Estimates for ideal, clean interfaces

V(110) on top of VC(110)
functional: ML-r2SCAN+rVV10
remark: this method has passed no lab check, and failed one on pairs that react
ideal work of separation: 6.19 J m⁻²

Rh(001) on top of WB(112)
functional: ML-r2SCAN+rVV10
remark: this method has passed no lab check, and failed one on pairs that react
ideal work of separation: 5.05 J m⁻²